Compound & Space group & System & Functional & Remark & Result \\
\hline
LaY$_3$Al$_4$O$_{12}$(01$\bar{1}$2) surface & R32 & from the bulk band edges & ML-DFT-r2SCAN & - & VBM depth below vacuum 5.6 eV \\
Ta$_2$CAs & P6$_3$/mmc & - & ML-DFT-r2SCAN & - & predicted E$_g$ 0.0 eV \\
Ca2Te5Cl2 & Cmcm & - & ML-DFT-r2SCAN & - & predicted E$_g$ 0.0 eV \\
amorphous SiO2/HfO2 with an oxide layer of 50% Mo and 50% Pr & - & - & ML-DFT-r2SCAN & a learned potential made the glass; this method failed a lab check; the HfO2 is largely crystalline & threshold voltage shift -0.40 V \\
TlBaLiSnSe4 & I-4 & (100) surface & ML-DFT-r2SCAN & - & VBM depth below vacuum 5.8 eV \\
Na$_2$Au$_2$Se$_3$SO$_{16}$ & I$\bar{4}$ & - & ML-DFT-r2SCAN & - & electronic part of the relative permittivity (ε$_{el}$) 3.2 \\
Sc$_3$As$_2$Se(0001) surface & P$\bar{3}$m1 & - & ML-r2SCAN+rVV10 & - & γ$_{surf}$ 1.4 J/m2 \\
calcium titanate (010)/SmRh(111) interface & - & - & ML-r2SCAN+rVV10 & this method failed a lab check & work of separation per unit area 2.4 J/m2 \\
K2BeGe3Se4S3 & Cmcm & - & ML-DFT-r2SCAN & - & modulus of rigidity 7 GPa \\
LiGaTiGeO$_6$ & Cm & - & ML-r2SCAN+rVV10 & - & modulus of rigidity 73 GPa \\
a-Zn$_{24.5}$Si$_{9.1}$Sn$_{7.9}$O$_{58.5}$ & - & - & ML-r2SCAN+rVV10 & a learned potential made the glass & volumetric mass density 5.0 g/cm³ \\
C$_{12}$H$_{26}$O$_2$ & P2$_1$/c & - & ML-r2SCAN+rVV10 & - & effective mass of a hole (m*$_h$) 10 mₑ \\